Values estimated by a neural network for materials that may not exist (not first-principles results).

Compound & Symmetry & Method & Fermi-surface rms average of vF [×10⁵ m/s] \\
\hline
Ca-Mn-Zn-In compound Ca10Mn5Zn2In4 & No. 15 & ML-r2SCAN & 2.29 \\
Al1 Mn2 Si1 & No. 99 & ML-r2SCAN & 3.66 \\
La-Rh-Au-V compound La6RhAu2V & No. 14 & ML-r2SCAN & 1.88 \\
In-Pt-Bi compound InPt2Bi & No. 160 & ML-r2SCAN+rVV10 & 8.6 \\
Mg-Zn-Ga compound Mg7Zn2Ga2 & No. 12 & ML-r2SCAN & 8.8 \\
Ni11Ag & I41/amd & ML-r2SCAN & 3.44 \\
hafnium palladium germanide Hf2Pd2Ge & No. 127 & ML-r2SCAN & 5.24 \\
TaHNiN & P4mm & ML-r2SCAN & 4.35 \\
Ti-Ni-Ga compound TiNi4Ga3 & No. 166 & ML-r2SCAN & 3.68 \\
barium platinum cadmium nitride Ba2PtCdN & No. 123 & ML-r2SCAN+rVV10 & 5.29 \\
Ti-Al-Fe-Cu compound TiAl4Fe2Cu6 & No. 166 & ML-r2SCAN & 3.31 \\
Co2TaAl & Fm-3m & ML-r2SCAN & 5.20 \\
Sr2La4AsNO & C2/m & ML-r2SCAN+rVV10 & 2.67 \\
As6 Rb3 Rh3 Sn4 & No. 63 & ML-r2SCAN & 3.63 \\
Pd5 Sb2 Te2 & No. 12 & ML-r2SCAN & 5.35 \\
Ba1 Fe1 In2 Mg2 Pt4 & No. 43 & ML-r2SCAN & 3.86 \\